formula & space group & case & functional & remark & (+/0) donor level above the valence band [eV] \\
\hline
BaLu₂O₄ & Pnma & Lu self-interstitial (Luᵢ) & ML-HSE & further charges may be stable & 4.50 \\
Ba₂SiO₄ & Pnma & substitutional Pr impurity at the Ba site (Pr_Ba) & ML-HSE & further charges may be stable; 4f levels left out & 5.59 \\